Surrogate-model predictions

estimated HSE06 gives a complex of B on the Al site and substitutional C on the Al sublattice in α-Al2O3 (remark: shallow levels aren't counted) a -4/-5 charge-state transition energy above the VBM of 7.42 eV. ML-predicted HSE06 predicts that the N_O-Te_O complex in β-Ga2O3 (remark: shallow levels aren't counted) has a +3/+2 level relative to the VBM of 1.47 eV.